# Estimates from a network trained on simulations for real and hypothetical materials (not simulated directly)

* MgRuGa4 (space group Pmma): ML-r2SCAN optical reflectivity R at 450 nm 56.6 %
* orthorhombic B4 Mg3 Sc1 (space group Amm2): ML-r2SCAN optical reflectivity R at 450 nm 45.0 %
* YPdMn2 (space group Cmcm): ML-r2SCAN optical reflectivity R at 450 nm 46.4 %
* cubic Al16 Ca6 Ir7 (space group Fm-3m): ML-r2SCAN optical reflectivity R at 450 nm 38.1 %
* hexagonal Ni2 Si1 Zn3 (space group P6/mmm): ML-r2SCAN optical reflectivity R at 450 nm 48.1 %
* MgHf3Pd4 (space group R-3m): ML-r2SCAN optical reflectivity R at 450 nm 29.7 %
* orthorhombic Al3 Au3 Ca2 Ga2 Pd10 (space group Fddd): ML-r2SCAN optical reflectivity R at 450 nm 53.6 %
* tetragonal Al7 Cu1 La2 (space group P4mm): ML-r2SCAN optical reflectivity R at 450 nm 59.4 %
* orthorhombic Ag5 Pd6 Ta1 (space group Immm): ML-r2SCAN optical reflectivity R at 450 nm 59.0 %
* tetragonal Al2 Cd2 Pd1 Pt1 (space group P4_2/mmc): ML-r2SCAN optical reflectivity R at 450 nm 54.6 %
* hexagonal C3 Sb1 Zr4 (space group P6_3/mmc): ML-r2SCAN optical reflectivity R at 450 nm 40.9 %
* monoclinic Al1 Ga2 Mn1 Ta2 (space group P2_1/m): ML-r2SCAN optical reflectivity R at 450 nm 49.2 %